Formula  Symmetry  System  Theory  ΔE for site exchange of a nearby atom pair [eV]
Hg4BeTe5 (mercury beryllium telluride)  P3m1, trigonal  beryllium–mercury anti-site defect pair, charge: 0  ML-r2SCAN+rVV10  -0.02
DyTa3S6 (dysprosium tantalum sulfide)  P6322, hexagonal  sulfur–tantalum anti-site defect pair, charge: 0  ML-r2SCAN+rVV10  7.68
Cs4HgSb2 (cesium mercury antimonide)  R-3m, rhombohedral  mercury–cesium anti-site defect pair, charge: 0  ML-r2SCAN+rVV10  1.92
CaLaAl4Si4  P-3m1  Si and La on each other's sites, charge: 0  ML-r2SCAN  4.30
Gd2W3O12 (gadolinium tungsten oxide)  Pba2, orthorhombic  gadolinium–tungsten anti-site defect pair, charge: 0  ML-r2SCAN  5.41
HfLiO4  I41/a  Hf and Li on each other's sites, charge: 0  ML-r2SCAN  2.37
Nb5Pd3B (niobium palladium boride)  P63/mcm, hexagonal  boron–palladium anti-site defect pair, charge: 0  ML-r2SCAN  1.92
Sc-Ga compound ScGa3  I4/mmm, tetragonal  gallium–scandium anti-site defect pair, charge: 0  ML-r2SCAN  2.16
Be3MoO6 (beryllium molybdenum oxide)  Fm-3m, cubic  beryllium–molybdenum anti-site defect pair, charge: 0  ML-r2SCAN  3.34
SrY2F8 (strontium yttrium fluoride)  C2/m, monoclinic  strontium–yttrium anti-site defect pair, charge: 0  ML-r2SCAN  1.27
A15 Cr3Ge  -  germanium–chromium anti-site defect pair, charge: 0  ML-r2SCAN  2.09
LaNi2Ge2 (lanthanum nickel germanide)  I4/mmm, tetragonal  germanium–nickel anti-site defect pair, charge: 0  ML-r2SCAN  1.59
ZrCuSi2 (zirconium copper silicide)  P4/nmm, tetragonal  copper–silicon anti-site defect pair, charge: 0  ML-r2SCAN  1.25
Ca3S3Si2  Pnma, orthorhombic  sulfur–silicon anti-site defect pair, charge: 0  ML-r2SCAN  3.35
HgO (mercury oxide)  P3221, trigonal  mercury–oxygen anti-site defect pair, charge: 0  ML-r2SCAN+rVV10  3.97
AlHf3MnORu  F-43m, cubic  ruthenium–manganese anti-site defect pair, charge: 0  ML-r2SCAN  0.13
MnFe2O5 (manganese iron oxide)  Pnnm, orthorhombic  iron–manganese anti-site defect pair, charge: 0  ML-r2SCAN+U  0.48
Au-Al compound Au7Al  Fm-3m, cubic  aluminum–gold anti-site defect pair, charge: 0  ML-r2SCAN  0.09
C8H8O3  P-1, triclinic  hydrogen–carbon anti-site defect pair, charge: 0  ML-r2SCAN  0.92
AlAs3CdGe  I-42d, tetragonal  arsenic–aluminum anti-site defect pair, charge: 0  ML-r2SCAN  2.17
Al3Si (aluminum silicide)  Pm-3m, cubic  silicon–aluminum anti-site defect pair, charge: 0  ML-r2SCAN  0.19
Hf-Ir-Ga compound Hf2IrGa  P21/m, monoclinic  iridium–gallium anti-site defect pair, charge: 0  ML-r2SCAN  1.26
Ti-W compound TiW  Amm2, orthorhombic  titanium–tungsten anti-site defect pair, charge: 0  ML-r2SCAN  -0.05
CsTaAs2 (cesium tantalum arsenide)  I-42d, tetragonal  tantalum–cesium anti-site defect pair, charge: 0  ML-r2SCAN+rVV10  5.07